Output of a DFT surrogate for real and hypothetical materials (not calculations).

With ML-r²SCAN+rVV10 with HSE06 band edges, we obtain for orthorhombic LaLuO₃ (100)/cubic Y₃Al₅O₁₂ (110) a valence offset (film less substrate) of 0.59 eV.

Calculations on orthorhombic BaTiO₃ (100)/monoclinic BiVO₄ (110), lattice match 3 with ML-r²SCAN+rVV10 with HSE06 band edges yield a valence offset (film less substrate) of -0.35 eV.